Estimates for ideal, clean interfaces

Calculations on I4/mcm Nb5Ge3 (211)/Fm-3m Cu (110) with ML-estimated r2SCAN+rVV10 yield a work of separation of 3.41 J/m².

Calculations on C2/c NdNbO4 (010)/F-43m InP (110) with ML-estimated r2SCAN+rVV10 yield a work of separation of 0.5 J/m².

Calculations on Fm-3m TiC (100)/P-3m1 CaMg2As2 (0001) with ML-estimated r2SCAN+rVV10 (remark: this method failed a lab check: work of separation) yield a work of separation of 1.12 J/m².

With ML-estimated r2SCAN+rVV10, we obtain for P6/mmm TaB2 (10-12)/P4_2/mnm FeGa3 (101) (remark: this method failed a lab check: work of separation) a work of separation of 4.02 J/m².

Calculations on Pnnm Pd2B(010) on R-3m HgIn(11-20) with ML-estimated r2SCAN+rVV10 yield a work of separation of 2.34 J/m².

With ML-estimated r2SCAN+rVV10, we obtain for R-3m CaCN2 (01-12)/P2_1/m HfSe3 (001) a work of separation of 0.38 J/m².

Calculations on Pm-3m ScPd3(100) on Fd-3m Ti2C(100) with ML-estimated r2SCAN+rVV10 yield a work of separation of 3.33 J/m².

With ML-estimated r2SCAN+rVV10, we obtain for Im-3m Nb(110) on Fm-3m PbTe(110) (remark: this method failed a lab check: work of separation) a work of separation of 1.87 J/m².

With ML-estimated r2SCAN+rVV10, we obtain for Cmc2_1 BaZnF4 (010)/P4_2/nmc HfO2 (100) a work of separation of 0.98 J/m².

Calculations on Cmcm VB(010) on Pm-3m TbHg(110) with ML-estimated r2SCAN+rVV10 yield a work of separation of 3.42 J/m².

Calculations on Pm-3m LaAlO3(110) on Fddd RuAl2(111) with ML-estimated r2SCAN+rVV10 yield a work of separation of 1.43 J/m².

With ML-estimated r2SCAN+rVV10, we obtain for Pm-3m NdHg (111)/R-3m NaHoS2 (10-14) (remark: this method failed a lab check: work of separation) a work of separation of 1.19 J/m².

With ML-estimated r2SCAN+rVV10, we obtain for R-3m B6As (10-11)/C2/m HgCdO2 (11-1) a work of separation of 2.33 J/m².

With ML-estimated r2SCAN+rVV10, we obtain for Pm-3m MgAg(100) on P63/mmc NbSe2(0001) a work of separation of 1.67 J/m².

Calculations on I4/mmm WSi2(001) on P63/mmc Zr(10-10) with ML-estimated r2SCAN+rVV10 yield a work of separation of 4.48 J/m².

Calculations on Pm-3m ScRh3(100) on I4/mmm Mn2Au(001) with ML-estimated r2SCAN+rVV10 yield a work of separation of 4.2 J/m².